TiC(100) on a cubic LaAlO₃(100) substrate, coincidence cell 2 by ML-r2SCAN+rVV10 (remark: this method failed a lab check) → work of separation 1.58 J/m²
Im-3m K(100) on P-421c Pd4S(100) by ML-r2SCAN+rVV10 (remark: this method failed a lab check) → work of separation 1.64 J/m²
InBr(010) on a CaS(100) substrate by ML-r2SCAN+rVV10 (remark: this method failed a lab check) → work of separation 0.44 J/m²
P-3m1 Ag2BaS2(0001) on F-43m BeSe(111)A by ML-r2SCAN+rVV10 (remark: this method failed a lab check) → work of separation 0.98 J/m²
P63/mmc Mg(0001) on Im-3m W(100) by ML-r2SCAN+rVV10 (remark: this method failed a lab check) → work of separation 3.02 J/m²
R-3 ZnTiO3(0001) on Fm-3m TiC(100), fit 2 by ML-r2SCAN+rVV10 (remark: this method failed a lab check) → work of separation 1.13 J/m²
Fm-3m CaO(100) on Fm-3m TaN(100) by ML-r2SCAN+rVV10 (remark: this method failed a lab check) → work of separation 1.00 J/m²
CoB(210) on a LuN(100) substrate by ML-r2SCAN+rVV10 (remark: this method failed a lab check) → work of separation 2.07 J/m²